Output of a DFT surrogate for materials that may not exist.

amorphous Si45Al35B20 oxynitride with 14% N by ML-r2SCAN+rVV10 (remark: a learned potential made the glass) => density 2.49 g/cm3
rhombohedral Cs<sub>4</sub>PbBr<sub>6</sub> (space group R-3c) by ML-r2SCAN+rVV10 => electron effective mass 1.57 m_0
triclinic La<sub>8</sub>Si<sub>7</sub>N<sub>24</sub>Te (space group P1) by ML-r²SCAN => ε<sub>∞</sub> (r2SCAN) 6.43
47.1In<sub>2</sub>O<sub>3</sub>·33.8ZnO·19.1GeO<sub>2</sub> glass by ML-r2SCAN+rVV10 (remark: a learned potential made the glass) => E<sub>form</sub> -1.74 eV per atom
tetragonal CaAu<sub>2</sub>Si<sub>2</sub> (space group I4/mmm), (001) facet by ML-r²SCAN => E<sub>surf</sub> 1.15 J m-2
monoclinic SnZr<sub>7</sub>S<sub>16</sub> (space group Cm) by ML-r²SCAN => predicted energy band gap 0.94 eV
orthorhombic Fe<sub>4</sub>PtO<sub>8</sub> (space group Cmmm), (131) facet by ML-r2SCAN+U+rVV10 => IP 6.15 eV
Pnma SrCO3(001) on Fm-3m K2Se(110) by ML-r2SCAN+rVV10 with HSE06 band edges => valence band offset (SrCO<sub>3</sub> relative to K<sub>2</sub>Se) -2.24 eV
rhombohedral antimony(01-15) deposited on tetragonal barium orthostannate (001) by ML-r2SCAN+rVV10 with HSE06 band edges (remark: this method failed a lab check) => n-SBH 2.06 eV
trigonal Al<sub>2</sub>FeBPd<sub>2</sub> (space group P3m1), (11-20) facet by an ML model of the study of adsorption in HSE06 (starting from r2SCAN's structures) => ΔE<sub>ads</sub>(CO) at the HSE06 level -1.47 eV
fcc copper(111)/tetragonal molybdenum disilicide (001) junction by ML-r2SCAN+rVV10 (remark: this method failed a lab check) => work of separation W<sub>sep</sub> 3.22 J m-2
C10H18O7 (space group P21) by ML-HSE06 => predicted energy band gap 6.75 eV